{"formula": "strontium gallium nitride Sr3Ga3N5", "sg": "P-1", "case": "(100) face", "xc": "ML-r²SCAN+U", "ionization potential (IP) [eV]": 2.95}